Estimated by a model fitted to DFT

compound	theory	remark	work of separation [J/m²]
Fd-3m Bi2Ir2O7(100) on Pm-3m Ni3Ge(100)	ML-r2SCAN+rVV10	-	2.56
Fm-3m Co₂MnGa(110)/P6₃/mmc PdTe(10-11) interface	ML-r2SCAN+rVV10	-	2.33
Fm-3m Cu(110)/I4/m Ga₂Te₅(121) interface	ML-r2SCAN+rVV10	this method failed a lab check: work of separation	1.6
P2₁3 ZrOS(100)/Pm-3m SrTiO₃(100) interface	ML-r2SCAN+rVV10	-	2.4
I4/mcm Mo5Si3(101) on P4/mmm TiAl(101)	ML-r2SCAN+rVV10	-	4.17
Im-3m V(100)/R-3 ZnSnF₆(11-20) interface	ML-r2SCAN+rVV10	this method failed a lab check: work of separation	2.71
Cmcm ZrSi₂(021)/P6₃/mmc Sr(0001) interface	ML-r2SCAN+rVV10	-	1.94
La(001)/TiO₂(110) (rutile structure)	ML-r2SCAN+rVV10	this method failed a lab check: a work of adhesion's change between two substrates	2.45
Im-3m W(110) on Cmce P(010)	ML-r2SCAN+rVV10	this method failed a lab check: work of separation	2.93
I4/mmm HfH2(112) on Fm-3m Ag(110)	ML-r2SCAN+rVV10	-	1.98
P-3m1 HfTe₂(0001)/P6₃/m Nb₃Se₄(11-20) interface	ML-r2SCAN+rVV10	-	0.26
P6/mmm HfB₂(10-11)/Cmc2₁ WP₂(010) interface	ML-r2SCAN+rVV10	-	2.11
Fd-3m SrPd₂(110)/F-43m ScNiBi(110) interface	ML-r2SCAN+rVV10	this method failed a lab check: work of separation	2.22
Fm-3m Pb(100)/Cmcm Pd₃S(001) interface	ML-r2SCAN+rVV10	-	2.3
Pn-3m SiC₂N₄(100)/Fm-3m NaCl(110) interface	ML-r2SCAN+rVV10	-	0.41
P6₃/mmc TiSe(10-10)/Pnma NiGe(001) interface	ML-r2SCAN+rVV10	-	1.13
Pm-3m CuAu₃(111)/Fm-3m DyH₂(111) interface	ML-r2SCAN+rVV10	-	2.3
Cu(001)/TiSi₂(010) (C49 structure)	ML-r2SCAN+rVV10	this method has passed no lab check, and failed one on pairs that react	3.14
Pm-3n Nb₃Au(100)/R-3c ScBO₃(10-14) interface	ML-r2SCAN+rVV10	this method failed a lab check: work of separation	1.34
Pm-3m Ni₃Si(110)/P4/mmm TiAl(110) interface	ML-r2SCAN+rVV10	-	4.41
P3₁21 Se(10-10)/C2/c Nb₂O₅(001) interface	ML-r2SCAN+rVV10	-	0.27
Fm-3m TiN(100) on Fm-3m ZrO2(111)	ML-r2SCAN+rVV10	this method failed a lab check: work of separation	1.55
P-6m2 MoC(10-10)/I4/mmm NbPd₃(001) interface	ML-r2SCAN+rVV10	-	5.25
Cmcm NbB(010)/Pnma YCuS₂(100) interface	ML-r2SCAN+rVV10	this method failed a lab check: work of separation	1.72